| Formula | Symmetry | System | Method | Remark | Result |
|---|---|---|---|---|---|
| KPrCdZnS4 | P3m1 | temperature: 300 | ML-DFT (r2SCAN) | - | lattice contribution to the thermal conductivity at 300 K (directional average, single isotope per element, r2SCAN + BTE) 2.27 W/(m K) |
| NaNO3 (10-14) [R-3c] on CaCd2P2 (0001) [P-3m1] | - | - | ML-r²SCAN+rVV10 | this method failed a lab check | work per unit area to separate the interface into two free surfaces 0.34 J m⁻² |
| GdTaO4 | C2/c | Zr on Gd's site | ML-r²SCAN with HSE06 band edges | further charges may be stable | (+1/0) thermodynamic transition level above the valence band edge 4.81 eV |
| La3InS6 | Cmc21 | (110) facet | ML-DFT (r2SCAN) | - | ionization energy 5.44 eV |
| Ti4CO5 | C2 | oxygen vacancy (V_O) diffusion, ion charge: -2, path: the easiest | ML-HSE06 on a learned potential's paths | - | migration energy barrier 1.53 eV |
| Bi6ZnO7(PO4)2 | C2 | point defect H_i, in the growth limit that most favours this defect | ML-r²SCAN with HSE06 band edges | further charges may be stable | defect formation energy at mid-gap 0.21 eV |
| In0.8125Al0.1875P/In0.3125Al0.6875As0.375Sb0.625 on InP(001) | - | - | ML-HSE06+SOC | this method failed a lab check | conduction band step from In0.8125Al0.1875P to In0.3125Al0.6875As0.375Sb0.625 0.44 eV |
| Th2CdBeAs2N2 | P2/m | - | ML-r²SCAN+rVV10 | - | bulk modulus 94 GPa |
| ScCr3O9 | Cc | - | ML-r²SCAN+U | without LO-TO splitting | top zone-centre optical mode 1021 cm⁻¹ |
| CaNiCuZn | P31m | - | ML-DFT (r2SCAN) | - | bulk modulus 65 GPa |
| Rh3In2Sn | P-3m1 | - | ML-DFT (r2SCAN) | - | bulk modulus 167 GPa |
| BeVN | P4/nmm | (101) facet | ML-DFT (r2SCAN) | - | WF 3.63 eV |